Estimates, from a fitted model

Columns: ML-estimated thermal conductivity λ [W/(m K)]; ML-estimated compression modulus [GPa]
Ca2.7214Sr0.2366Mn0.003Fe0.099Al1.94Si3O12, 6.5 166
potassium barium hydride (KBaH3), 3.12 20.6
NaDySiO4, 2.62 102
InGeS3, 1.89 38.6
K2MgHfO4, 3.49 99
magnesium cobalt antimonide (Mg2CoSb), 16.2 74
thallium vanadium selenide (TlVSe2) (R-3m), 0.91 51
Te2H21C6N4, 2.25 10.8
MgGeP2, 21.5 71
Ca2Zn4Fe2Ge6O21, 2.73 126
gadolinium scandium sulfide (Gd2.19Sc1.81S6), 1.45 82
NiFe2S4, 3.86 79
potassium niobium platinum selenide (K2Nb2PtSe7), 0.93 22.4
barium strontium fluoride (Ba0.45Sr0.55F2) (Fm-3m), 3.71 61
P4/nmm LiBiSO, 1.44 59
strontium cadmium silicide (SrCdSi), 2.11 51
cesium lead oxide (Cs2PbO2) (P-1), 0.77 21.3
MnCuSn intermetallic, 25.2 72
TeScIr, 5.4 133
CsTl2Br3, 0.305 14.5
Li4Y3Al5Te2O18, 1.70 97
zirconium calcium oxide (ZrCa2O4), 4.23 127
lanthanum iron nitride (LaFe4N12), 8.2 113
I-4 Cu2CdSnO4, 4.50 114